{"compound": "Hf2VGe6", "space_group": "C222", "method": "ML-r2SCAN", "reflectivity at 633 nm [%]": 57.7}
{"compound": "Zn4(P2S6)3", "space_group": "C2/m", "system": "Cl_S defect", "method": "ML-HSE06", "remark": "further charges may be stable", "charge-state transition level (-1/0) under the CBM [eV]": 1.10}
{"compound": "ordered MgSn0.5Si0.5As2", "space_group": "I-4", "system": "P_As defect, at the allowed chemical potentials that minimize its formation energy", "method": "ML-r²SCAN+rVV10 with HSE06 band edges", "remark": "further charges may be stable", "defect formation energy ΔHD,q (q = -1, EF = EV) [eV]": 2.75}
{"compound": "Mg6Ga2PdPt6 intermetallic", "space_group": "Pmm2", "method": "ML-r2SCAN", "mean sound velocity vm [km s⁻¹]": 2.33}
{"compound": "InPO4", "space_group": "I41/amd", "method": "ML-r2SCAN", "vibrational free energy F_vib at T = 200 K [meV per atom]": 81.5}
{"compound": "BaIBr", "space_group": "P4/nmm", "method": "ML-r²SCAN+rVV10 shifted to the HSE06 gap", "reciprocal dispersive power": 28.3}
{"compound": "Mn3FeAl4 intermetallic", "space_group": "P4/mmm", "method": "ML-r2SCAN", "imaginary part of the interband dielectric function at 1.25 eV": 28.7}
{"compound": "AuSnB (gold tin boride)", "space_group": "C2", "method": "ML-r2SCAN", "atomic volume [Å³/atom]": 18.8}
{"compound": "KCe(SO4)2", "space_group": "P-1", "method": "ML-r²SCAN+U", "splitting between the top valence band and the next same-spin band [eV]": 0.549}
{"compound": "Ca4La14Ga5N6 (calcium lanthanum gallium nitride)", "space_group": "Imm2", "method": "ML-r²SCAN+rVV10", "Young's modulus E [GPa]": 85}
{"compound": "Sc4Pt3Ni intermetallic", "space_group": "R-3m", "method": "ML-r2SCAN", "ρλ product along the best axis [×10⁻¹⁶ Ω m²]": 9.2}
{"compound": "Cs3BiSe4 (cesium bismuth selenide)", "space_group": "P21/c", "system": "300 K", "method": "ML-r2SCAN", "Cv-weighted anharmonic phonon linewidth as % of frequency": 6.52}
{"compound": "Nb4VMo3 intermetallic", "space_group": "Pmmm", "method": "ML-rev-vdW-DF2", "net magnetic moment μ [Bohr magnetons per atom]": 0.000}
{"compound": "Li2Y3AsS4", "space_group": "R-3m", "method": "ML-r2SCAN", "Young's modulus E [GPa]": 94}
{"compound": "La4NbRe9N8 (lanthanum niobium rhenium nitride)", "space_group": "I4/m", "method": "ML-r2SCAN", "E_coh per atom [eV/atom]": 6.81}
{"compound": "langasite-type Ca3Al3TaSi2O14", "method": "ML-r2SCAN", "elastic stiffness constant C11 [GPa]": 171}